Estimates, from a fitted model

Columns: ML-estimated formation enthalpy [eV/atom]; ML-estimated Debye temperature Θ_D [kelvin]; ML-estimated Vickers hardness [GPa]; ML-estimated incompressibility [gigapascals]; ML-estimated atomic volume [Å³]
Na2ZrH10O8 = -1.57 413 1.32 30.3 9.4
CoLaO$_2$ = -2.53 354 6.3 121 13.7
Au$_3$Si$_4$ = -0.04 271 4.76 120 17.5
Ca2CdN2 = -0.68 402 5.1 80 17.1
ZnPt$_2$ = -0.40 268 3.67 213 14.6
MnAg$_4$TeC$_2$S$_6$ = -0.18 166 1.27 34.4 21
Ca$_3$As$_2$ = -1.28 296 2.71 44.5 28
Br$_2$Ca$_7$H$_{12}$ = -0.92 446 2.29 44.2 13.9
Ca$_3$MgF$_8$ = -4.15 479 2.42 81 12.9
HfB$_3$H$_{12}$ = -0.15 303 2.23 16.2 10.2
AgBi$_{15}$ = 0.04 113 0.51 41.8 32
cubic Li$_5$Zn$_8$ [I$\bar{4}$3m, #217] = -0.20 347 2.91 51 14.9
tetragonal ZnH$_2$ [P4$_2$/mnm, #136] = 0.04 342 1.94 30.2 10.7
PrMnS$_3$ = -1.68 306 2.98 74 21
ErCu2O2 = -1.98 307 4.54 119 13.1
Al$_{1.88}$Ga$_{0.12}$Se$_3$ = -1.14 264 3.56 43.0 25
RbScGaOF$_5$ = -3.41 376 4.44 59 14.5
Rb$_3$P = -0.34 142 0.62 14.4 41
Fe$_2$Ni$_3$WO$_9$ = -1.69 497 8.0 186 10.2
K$_4$SrO$_3$ = -1.71 307 1.29 38.7 21
Sb12S = -0.05 185 0.97 37.9 30
Au$_2$O$_{2.82}$S$_{0.18}$ = -0.21 206 3.83 83 14.2
MoSe$_2$O$_9$ = -1.00 261 3.00 23.4 14.6
Tl$_3$AgO$_2$ = -0.52 122 1.11 26.6 21